Predictions of a model fitted to DFT for known or invented materials (not simulated directly)

With ML-r²SCAN+rVV10, we obtain for Ba₂HgS₅SbSe₆Sn₂ in I4/mmm a plasma frequency of 2.4 eV.

With ML-r2SCAN, we obtain for Cd₆MgSe₃Te₄ in Cc a mean lattice thermal conductivity with one isotope of each element at 300 K by the Boltzmann equation in r2SCAN of 3 W/(m K).

Calculations on a cubic RbF(100)/rhombohedral AgScO₂(0001) heterostructure with ML-r²SCAN+rVV10 with HSE06 band edges yield a valence offset (film less substrate) of -3.6 eV.

Calculations on AlO₄Ta (010) in P2/c (from the bulk band edges) with ML-r2SCAN yield an ionization energy of 7.5 eV.

Calculations on the RhSn/c-BN(110) interface with ML-r2SCAN yield an interface energy of 3.8 J/m².

Calculations on Cs3AlO3 in C2/m with ML-r2SCAN yield a mean electron mass of 0.4 m_e.

With ML-r²SCAN+rVV10, we obtain for Al₃Sc(111) on top of SrVO₃(110) (cubic perovskite structure) (remark: this method failed a lab check) a work of separation of 1.6 J/m².

With ML-r²SCAN+rVV10, we obtain for tetragonal ScVO₄(101) on top of cubic ZrMo₂(111) (remark: this method failed a lab check) a work of separation of 3.0 J/m².

Calculations on NbSbZr in I4/mmm with ML-r2SCAN yield a bulk modulus of 131 GPa.

Calculations on the junction between GaAs₀.₉₃₇₅Sb₀.₀₆₂₅ and In₀.₈₇₅Al₀.₁₂₅P, coherently strained to (001)-oriented GaAs with ML-HSE06 with spin–orbit coupling (remark: this method failed a lab check) yield an electron barrier from the first layer into the second of 0.1 eV.

Calculations on the junction between ZnS₀.₆₈₇₅Te₀.₃₁₂₅ and In₀.₁₈₇₅Al₀.₈₁₂₅As, coherently strained to (001)-oriented GaAs₀.₅₆₂₅P₀.₄₃₇₅ with ML-HSE06 with spin–orbit coupling (remark: this method failed a lab check) yield an electron barrier from the first layer into the second of -0.1 eV.

Calculations on substitutional Sb on the Sn site (Sb_Sn) in La₂S₅Sn in Pbam with ML-HSE06 (remark: further charges may be stable) yield a transition level above valence band (0/-1) of 0.5 eV.